Approximate values from a learned model for known or invented materials

ML-r2SCAN with HSE06 band edges run on Ca2GeSiN4 (space group I-4), interstitial H, in the growth that favours it most (remark: further charges may be stable) finished: E_form (EF at midgap) = 1.62 eV
ML-r2SCAN with HSE06 band edges run on tetragonal SrBe2N2 (space group No. 140), Al at the Be position (AlBe), in the growth environment that most promotes this defect (remark: further charges may be stable) finished: E_form (EF at midgap) = 0.77 eV
an ML model of the study of a defect (r2SCAN+rVV10, against HSE06's band edges) run on tetragonal Ag3InGa2Se6 (space group No. 82), Al at the Ag position (AlAg) (remark: further charges may be stable) finished: defect formation enthalpy at mid-gap EF under the growth conditions most favourable to the defect = 0.84 eV
an ML model of the study of a defect (r2SCAN+rVV10, against HSE06's band edges) run on BiSb7Te12 (space group C2/m), Sn on Sb's site (remark: further charges may be stable) finished: defect formation enthalpy at mid-gap EF under the growth conditions most favourable to the defect = -0.22 eV
ML-r2SCAN with HSE06 band edges run on tetragonal Cs2PbCdO4 (space group No. 82), interstitial O (O_{i}), in the growth environment that most promotes this defect (remark: further charges may be stable) finished: E_form (EF at midgap) = 1.67 eV
ML-r2SCAN+rVV10 with HSE06 band edges run on orthorhombic Ag3AsSe4 (space group No. 31), Cr at the As position (CrAs), in the growth environment that most promotes this defect (remark: further charges may be stable) finished: E_form (EF at midgap) = 1.26 eV
ML-r2SCAN with HSE06 band edges run on cubic MgMoO4 (space group No. 216), O antisite on the Mg site (OMg), in the growth environment that most promotes this defect (remark: further charges may be stable) finished: E_form (EF at midgap) = 3.18 eV
ML-r2SCAN+rVV10 with HSE06 band edges run on Ba(OH)I (space group Pnma), K on Ba's site, in the growth that favours it most (remark: further charges may be stable) finished: E_form (EF at midgap) = 0.33 eV
ML-r2SCAN with HSE06 band edges run on tetragonal Nd2Be2SiO7 (space group No. 113), H interstitial defect (H_{i}), in the growth environment that most promotes this defect (remark: further charges may be stable) finished: E_form (EF at midgap) = 1.48 eV
ML-r2SCAN+rVV10 with HSE06 band edges run on trigonal RbK2Bi3S6 (space group No. 164), interstitial S (S_{i}), in the growth environment that most promotes this defect (remark: further charges may be stable) finished: E_form (EF at midgap) = 1.05 eV
ML-r2SCAN with HSE06 band edges run on orthorhombic CaAl4O7 (space group No. 31), Li interstitial defect (Li_{i}), in the growth environment that most promotes this defect (remark: further charges may be stable) finished: E_form (EF at midgap) = -1.11 eV
an ML model of the study of a defect (r2SCAN, against HSE06's band edges) run on WO3 (space group Pbcm), N on O's site (remark: further charges may be stable) finished: defect formation enthalpy at mid-gap EF under the growth conditions most favourable to the defect = 3.07 eV
ML-r2SCAN+rVV10 with HSE06 band edges run on Be2CdZnSe4 (space group I-42m), Ir on Zn's site, in the growth that favours it most (remark: further charges may be stable) finished: E_form (EF at midgap) = 1.90 eV
ML-r2SCAN with HSE06 band edges run on orthorhombic Ag2MnGeS4 (space group No. 33), vacant Ge site (VGe), in the growth environment that most promotes this defect (remark: further charges may be stable) finished: E_form (EF at midgap) = 2.34 eV
an ML model of the study of a defect (r2SCAN, against HSE06's band edges) run on tetragonal MgBeSn2P4 (space group No. 82), Sb at the Sn position (SbSn) (remark: further charges may be stable) finished: defect formation enthalpy at mid-gap EF under the growth conditions most favourable to the defect = 1.04 eV
ML-r2SCAN with HSE06 band edges run on BeAs2 (space group C2/c), Sb on As's site, in the growth that favours it most (remark: further charges may be stable) finished: E_form (EF at midgap) = 0.29 eV
ML-r2SCAN with HSE06 band edges run on orthorhombic Cu2HgSiS4 (space group No. 31), Cu antisite on the Hg site (CuHg), in the growth environment that most promotes this defect (remark: further charges may be stable) finished: E_form (EF at midgap) = 0.09 eV
ML-r2SCAN+rVV10 with HSE06 band edges run on monoclinic GeSnS3 (space group No. 14), S antisite on the Ge site (SGe), in the growth environment that most promotes this defect (remark: further charges may be stable) finished: E_form (EF at midgap) = 2.38 eV
an ML model of the study of a defect (r2SCAN+rVV10, against HSE06's band edges) run on rhombohedral Pb2SbI (space group No. 166), C interstitial defect (C_{i}) (remark: further charges may be stable) finished: defect formation enthalpy at mid-gap EF under the growth conditions most favourable to the defect = 3.61 eV
ML-r2SCAN with HSE06 band edges run on Al6Ga4Sn5S5 (space group I-42d), Sn on Al's site, in the growth that favours it most (remark: further charges may be stable) finished: E_form (EF at midgap) = 0.75 eV
ML-r2SCAN+rVV10 with HSE06 band edges run on monoclinic Cs2ZnCd2Hg2S6 (space group No. 9), Li at the Cd position (LiCd), in the growth environment that most promotes this defect (remark: further charges may be stable) finished: E_form (EF at midgap) = 0.18 eV
ML-r2SCAN with HSE06 band edges run on tetragonal MgSiAs2 (space group No. 122), Al at the Si position (AlSi), in the growth environment that most promotes this defect (remark: further charges may be stable) finished: E_form (EF at midgap) = 0.30 eV
ML-r2SCAN+rVV10 with HSE06 band edges run on orthorhombic HgCd2Te2Se (space group No. 36), Li at the Cd position (LiCd), in the growth environment that most promotes this defect (remark: further charges may be stable) finished: E_form (EF at midgap) = 0.33 eV
ML-r2SCAN with HSE06 band edges run on orthorhombic Sr2Si (space group No. 62), Rh at the Si position (RhSi), in the growth environment that most promotes this defect (remark: further charges may be stable) finished: E_form (EF at midgap) = 1.11 eV
ML-r2SCAN with HSE06 band edges run on orthorhombic Rb2HPO3 (space group No. 62), interstitial Rb (Rb_{i}), in the growth environment that most promotes this defect (remark: further charges may be stable) finished: E_form (EF at midgap) = 1.44 eV
ML-r2SCAN+rVV10 with HSE06 band edges run on orthorhombic Cu2MnGeS4, vacant Cu site (VCu), in the growth environment that most promotes this defect (remark: further charges may be stable) finished: E_form (EF at midgap) = 0.07 eV
ML-r2SCAN with HSE06 band edges run on rhombohedral CaMg(CO3)2 (space group No. 148), Ag at the Ca position (AgCa), in the growth environment that most promotes this defect (remark: further charges may be stable) finished: E_form (EF at midgap) = 0.09 eV
ML-r2SCAN with HSE06 band edges run on LiBaBO3 (space group P213), O vacancy, in the growth that favours it most (remark: further charges may be stable) finished: E_form (EF at midgap) = 1.07 eV
ML-r2SCAN with HSE06 band edges run on triclinic Mn2Cu4Sn2GePtSe12 (space group No. 1), Mn antisite on the Sn site (MnSn), in the growth environment that most promotes this defect (remark: further charges may be stable) finished: E_form (EF at midgap) = 0.55 eV
an ML model of the study of a defect (r2SCAN, against HSE06's band edges, with one trapped carrier's self-interaction removed) run on Mg2SiO4 (space group Imma), Hg on Si's site (remark: further charges may be stable) finished: defect formation enthalpy at mid-gap EF under the growth conditions most favourable to the defect = 3.46 eV
an ML model of the study of a defect (r2SCAN, against HSE06's band edges) run on hexagonal BaO (space group No. 194), H interstitial defect (H_{i}) (remark: further charges may be stable) finished: defect formation enthalpy at mid-gap EF under the growth conditions most favourable to the defect = 0.68 eV
ML-r2SCAN+rVV10 with HSE06 band edges run on monoclinic WO(P2O7) (space group No. 12), C at the O position (CO), in the growth environment that most promotes this defect (remark: further charges may be stable) finished: E_form (EF at midgap) = 2.96 eV